Estimates, from a fitted model

For each compound: ML-estimated E_g [eV]; ML-estimated elastic modulus E [GPa]; ML-estimated Debye θ [K]; ML-estimated linear thermal expansion coefficient [ppm/K]; ML-estimated volume per atom [Å³]
CsHBr2: 6.3 13 120 41.3 32.9
Pr2BeO4 (praseodymium beryllium oxide): 4.8 170 430 11.0 12.79
Na2P2PdS6: 2.1 23 210 21.9 22.9
RbSn2Sb3 (rubidium tin antimonide): 0.31 33 160 21.6 35.3
Sm0.2Tb0.8N (samarium terbium nitride): 1.3 260 450 8.7 15.19
NdB(SbO4)2: 3.5 140 410 7.1 12.65
EuGa2SiSe6: 2.3 53 220 10.8 25.3
CeNb2Tl3S8 (cerium niobium thallium sulfide): 1.3 48 190 15.1 24.8
NaTi2As3O12: 3.1 110 480 8.1 13.27
Cr0.4In0.6I3: 1.5 20 120 26.0 38.5
K2Zn2O3 (potassium zinc oxide): 3.2 72 350 17.0 15.73
K3Nb2PS11: 2.1 27 220 27.4 25.2
ZrS0.24Se1.76: 1.1 59 220 13.7 24.8
Na2SrBeSiO5: 6.0 130 520 13.2 11.97
TlCu1.4Fe0.6Te2 (thallium copper iron telluride) (I4/mmm): 0.61 38 150 19.4 24.9
BaAs: 0.71 48 200 15.9 35.7
CsSc(GeO3)2: 5.1 110 410 7.9 15.24
SrTiSi2O7: 4.4 150 550 5.4 12.52
Cs6Bi21S34Cl: 1.1 41 170 19.1 28.4
Sm8Sb1.96V0.04S15: 2.0 80 280 13.4 22.9
Na2As2Te7: 1.0 23 150 26.6 31.6
Nb2Tl4S10.7Se0.3: 1.7 28 170 21.8 25.6
Cd0.2In0.7Sb0.8Te0.3: 0.49 48 180 7.6 33.6
Li0.05K0.95CeSe2: 2.3 48 210 16.1 31.0
Mn2TlBr5: 3.6 21 130 23.1 29.8
Zn0.26Mn0.74Ga2Se4 (zinc manganese gallium selenide) (I-4): 2.5 56 240 9.0 24.6
Ge0.06Te0.09Pb0.94Se0.91: 0.23 64 170 19.4 28.9
Sb12TiO20: 3.1 61 280 13.9 16.02
TlSnI3: 1.9 20 110 27.5 40.0
HoWB4 (holmium tungsten boride): 0.42 440 650 6.7 10.54
MgSi0.7Sn0.3P2 (I-42d): 2.1 80 400 4.2 21.9
Na2Pd0.95Fe0.05S2 (sodium palladium iron sulfide): 1.5 43 260 26.7 20.1